Estimates for ideal, clean interfaces

## platinum monogermanide (001) (Pnma)/LiGa(111) (Fd-3m)
surrogate r²SCAN+rVV10 results
work of separation: 1.66 J/m²

## R-3 ZnPdF6(0001) on Pnma SrCO3(100)
surrogate r²SCAN+rVV10 results
work of separation: 0.85 J/m²

## vanadium phosphide (10-10) (P63/mmc)/SrTl(100) (Pm-3m)
surrogate r²SCAN+rVV10 results
work of separation: 1.68 J/m²

## Fm-3m Pb(111) on P63/mmc La(0001)
surrogate r²SCAN+rVV10 results
work of separation: 1.74 J/m²

## titanium digermanide (111) (Fddd)/TmAu(110) (Pm-3m)
surrogate r²SCAN+rVV10 results
work of separation: 2.26 J/m²

## YGe3(010) (Cmcm)/Cu2CdGeTe4(001) (I-42m)
surrogate r²SCAN+rVV10 results
remark: this method failed a lab check: work of separation
work of separation: 1.86 J/m²

## CoGa(110) (Pm-3m)/HoTl(100) (Pm-3m)
surrogate r²SCAN+rVV10 results
work of separation: 3.01 J/m²

## Pt3Te4(0001) (R-3m)/Sb2TeSe2(0001) (R3m)
surrogate r²SCAN+rVV10 results
remark: this method failed a lab check: work of separation
work of separation: 0.44 J/m²

## hafnium(0001) (P63/mmc)/gallium nitride (110) (F-43m)
surrogate r²SCAN+rVV10 results
remark: this method failed a lab check: work of separation
work of separation: 3.61 J/m²

## Hf3AlN(001) (Cmcm)/zirconium diselenide (0001) (P-3m1)
surrogate r²SCAN+rVV10 results
remark: this method failed a lab check: work of separation
work of separation: 1.58 J/m²

## ruthenium diantimonide (110) (Pnnm)/gallium borate (10-11) (R-3c)
surrogate r²SCAN+rVV10 results
work of separation: 0.53 J/m²

## Mo3Ga(110) (Pm-3n)/Co2FeSi(110) (Fm-3m)
surrogate r²SCAN+rVV10 results
work of separation: 5.54 J/m²

## palladium monotelluride (10-10) (P63/mmc)/iron(100) (Im-3m)
surrogate r²SCAN+rVV10 results
work of separation: 2.25 J/m²

## PtAl(111) (P213)/molybdenum(111) (Im-3m)
surrogate r²SCAN+rVV10 results
work of separation: 4.51 J/m²

## thorium dioxide (111) covered by copper(111)
surrogate r²SCAN+rVV10 results
remark: this method failed a lab check: a work of adhesion's change between two substrates
work of separation: 1.01 J/m²

## vanadium aluminum carbide (0001) (P63/mmc)/HfW2(111) (Fd-3m)
surrogate r²SCAN+rVV10 results
work of separation: 5.61 J/m²

## ytterbium disilicide (10-11) (P6/mmm)/bismuth selenide (0001) (R-3m)
surrogate r²SCAN+rVV10 results
remark: this method failed a lab check: work of separation
work of separation: 0.54 J/m²

## lead(II) oxide (001) covered by vanadium(110)
surrogate r²SCAN+rVV10 results
remark: this method failed a lab check: a work of adhesion's change between two substrates
work of separation: 0.88 J/m²

## LuMg(110) (Pm-3m)/lithium chloride (100) (Fm-3m)
surrogate r²SCAN+rVV10 results
remark: this method failed a lab check: work of separation
work of separation: 0.48 J/m²

## I222 Ag2BaSnS4(001) on P4/mmm K2PdCl4(001)
surrogate r²SCAN+rVV10 results
work of separation: 0.32 J/m²

## LaNi2(100) (Fd-3m)/indium tantalate (110) (P2/c)
surrogate r²SCAN+rVV10 results
remark: this method failed a lab check: work of separation
work of separation: 3.01 J/m²

## NdZn(110) (Pm-3m)/iridium oxide (100) (P42/mnm)
surrogate r²SCAN+rVV10 results
work of separation: 4.41 J/m²

## erbium antimonide (100) (Fm-3m)/tungsten mononitride (10-10) (P-6m2)
surrogate r²SCAN+rVV10 results
work of separation: 1.23 J/m²

## vanadium monoboride (010) (Cmcm)/titanium digermanide (001) (Fddd)
surrogate r²SCAN+rVV10 results
work of separation: 4.16 J/m²

## HoHg(110) (Pm-3m)/dititanium carbide (110) (Fd-3m)
surrogate r²SCAN+rVV10 results
work of separation: 3.18 J/m²

## trinickel diselenide (10-11) (R32)/ThNi2(10-11) (P6/mmm)
surrogate r²SCAN+rVV10 results
work of separation: 2.04 J/m²

## I41/amd Sn(110) on P4/nmm LaOCl(001)
surrogate r²SCAN+rVV10 results
remark: this method failed a lab check: work of separation
work of separation: 0.35 J/m²

## Ta3Al2C(110) (P4132)/LaMg(110) (Pm-3m)
surrogate r²SCAN+rVV10 results
work of separation: 2.79 J/m²

## copper(100) (Fm-3m)/RuIn3(001) (P42/mnm)
surrogate r²SCAN+rVV10 results
remark: this method failed a lab check: work of separation
work of separation: 2.23 J/m²

## Ti3Se4(10-10) (P63/m)/lithium cyanamide (101) (I4/mmm)
surrogate r²SCAN+rVV10 results
remark: this method failed a lab check: work of separation
work of separation: 0.97 J/m²

## aluminum antimonide (110) (F-43m)/potassium chloride (100) (Fm-3m)
surrogate r²SCAN+rVV10 results
work of separation: 0.19 J/m²

## rhenium(10-10) (P63/mmc)/boron arsenate (100) (I-4)
surrogate r²SCAN+rVV10 results
remark: this method failed a lab check: work of separation
work of separation: 2.28 J/m²